Estimates for ideal, clean interfaces

Calculations on a titanium disilicide (010) (Cmcm)/tetragonal tin dioxide (100) junction with surrogate r2SCAN+rVV10 (remark: this method failed a lab check: work of separation) yield an interface separation energy of 2.83 J m⁻².
Calculations on a cubic CuAu3(100)/hexagonal V2GaC(0001) junction with surrogate r2SCAN+rVV10 yield an interface separation energy of 4.19 J m⁻².
Calculations on a trigonal dititanium oxide (01-11)/cubic copper(111) junction with surrogate r2SCAN+rVV10 yield an interface separation energy of 3.14 J m⁻².
With surrogate r2SCAN+rVV10, we obtain for a tetragonal indium(101)/cubic iron(110) junction an interface separation energy of 2.46 J m⁻².
With surrogate r2SCAN+rVV10, we obtain for a cubic aluminum(100)/orthorhombic zirconium digermanide (010) junction an interface separation energy of 2.54 J m⁻².
Calculations on a CuPd(110) coating on tantalum carbide (001) (rock salt structure) with surrogate r2SCAN+rVV10 (remark: this method has passed no lab check, and failed one on pairs that react) yield a work of interfacial separation per unit area of 2.81 J m⁻².
Calculations on a cubic sodium(110)/cubic cobalt monosilicide (110) junction with surrogate r2SCAN+rVV10 yield an interface separation energy of 1.5 J m⁻².
With surrogate r2SCAN+rVV10, we obtain for Pnma Cr3C2(001) on Fm-3m Al(100) an interface separation energy of 3.93 J m⁻².
Calculations on a rhombohedral boron suboxide (0001)/cubic K2Pt(111) junction with surrogate r2SCAN+rVV10 yield an interface separation energy of 2.77 J m⁻².
Calculations on an orthorhombic platinum silicide (100)/cubic MgAu(111) junction with surrogate r2SCAN+rVV10 yield an interface separation energy of 2.36 J m⁻².
Calculations on a cubic copper(111)/cubic NbIr3(110) junction with surrogate r2SCAN+rVV10 yield an interface separation energy of 3.98 J m⁻².
Calculations on a hexagonal LaGa2(0001)/hexagonal molybdenum phosphide (0001) junction with surrogate r2SCAN+rVV10 yield an interface separation energy of 3.95 J m⁻².